## trigonal In2 Ni2 Se5 (space group P$\bar{3}$m1)
ML-r²SCAN+rVV10 results
predicted E$_{g}$: 0.36 eV

## cubic Al (space group Fm$\bar{3}$m), dilute limit of Nb doping
ML-r2SCAN results
solution enthalpy referenced to the pure solute element: -1.10 eV

## rhombohedral Co2 Ga2 V3 (space group R$\bar{3}$m), (0001) face
ML-r2SCAN results
surface energy σ: 1.86 J m-2

## orthorhombic Cs2 Cu1 Hf1 Te4 (space group Fddd), neutral Cu-site vacancy (V$_{\mathrm{Cu}}$), μ_Cu at the Cu-rich limit
ML-r²SCAN+rVV10 results
defect formation energy: 1.18 eV

## tetragonal Al1 Na1 Sb4 Sn2 (space group I$\bar{4}$), Sb-site Ge (Ge$_{\mathrm{Sb}}$), growth conditions most conducive to defect formation
ML-r²SCAN with HSE06 band edges results
remark: further charges may be stable
midgap formation energy: 0.69 eV

## Y2MgZn3Ag2S8 (space group C2/c)
ML-DD-r²SCANH with spin-orbit coupling results
predicted E$_{g}$: 3.04 eV

## amorphous (In$_{2}$O$_{3}$)$_{0.455}$(Al$_{2}$O$_{3}$)$_{0.198}$(SnO$_{2}$)$_{0.231}$(ZnO)$_{0.116}$
ML-r2SCAN results
remark: a learned potential made the glass
static relative permittivity: 14.1

## Ca8SbPSe2N2 (space group R-3)
ML-HSE06 results
predicted E$_{g}$: 1.76 eV